Machine-learning estimates for possibly hypothetical materials (not calculations)

monoclinic BeAl2Te2S2 (space group #9) by ML-r2SCAN+rVV10 shifted to the HSE06 gap -> absorption threshold for vertical transitions at α = 1 μm⁻¹ 3.40 eV
orthorhombic C7H5CoN3O2 (space group #62) by ML-r2SCAN+rVV10 shifted to the HSE06 gap -> absorption threshold for vertical transitions at α = 1 μm⁻¹ 3.57 eV
cubic CsCoF3 (space group #221) by ML-r2SCAN+U shifted to the HSE06 gap -> absorption threshold for vertical transitions at α = 1 μm⁻¹ 5.95 eV
RbCrSbO6 (space group Ima2) by ML-r2SCAN shifted to the HSE06 gap -> absorption threshold for vertical transitions at α = 1 μm⁻¹ 2.86 eV
rhombohedral ZnCu2TiO6 (space group #146) by ML-r2SCAN+U shifted to the HSE06 gap -> absorption threshold for vertical transitions at α = 1 μm⁻¹ 2.22 eV
triclinic InMoSO3F3 (space group #2) by ML-r2SCAN+rVV10 shifted to the HSE06 gap -> absorption threshold for vertical transitions at α = 1 μm⁻¹ 2.68 eV
monoclinic Lu4NpAg2S6F6 (space group #6) by ML-r2SCAN shifted to the HSE06 gap -> absorption threshold for vertical transitions at α = 1 μm⁻¹ 2.39 eV
Na2CaCuAu2F8 (space group C2/c) by ML-r2SCAN shifted to the HSE06 gap -> absorption threshold for vertical transitions at α = 1 μm⁻¹ 2.81 eV
monoclinic Na3Mn2AgPd2O8 (space group #10) by ML-r2SCAN shifted to the HSE06 gap -> absorption threshold for vertical transitions at α = 1 μm⁻¹ 2.10 eV
monoclinic CsAg2AuS2 (space group #12) by ML-r2SCAN+rVV10 shifted to the HSE06 gap -> absorption threshold for vertical transitions at α = 1 μm⁻¹ 3.10 eV
orthorhombic C24H8 (space group #36) by ML-r2SCAN shifted to the HSE06 gap -> absorption threshold for vertical transitions at α = 1 μm⁻¹ 3.03 eV
Hg2RuCl8 (space group P-1) by ML-r2SCAN+rVV10 shifted to the HSE06 gap -> absorption threshold for vertical transitions at α = 1 μm⁻¹ 1.90 eV
monoclinic BiPaTe4 (space group #10) by ML-r2SCAN shifted to the HSE06 gap + spin-orbit coupling -> absorption threshold for vertical transitions at α = 1 μm⁻¹ 1.30 eV
RbK2Gd(AsO4)2 (space group P-3m1) by ML-r2SCAN shifted to the HSE06 gap -> absorption threshold for vertical transitions at α = 1 μm⁻¹ 6.38 eV
V2Se3O10 (space group P21/m) by ML-r2SCAN+U shifted to the HSE06 gap -> absorption threshold for vertical transitions at α = 1 μm⁻¹ 3.17 eV
orthorhombic diamminemagnesium chloride (space group #62) by ML-r2SCAN+rVV10 shifted to the HSE06 gap -> absorption threshold for vertical transitions at α = 1 μm⁻¹ 6.67 eV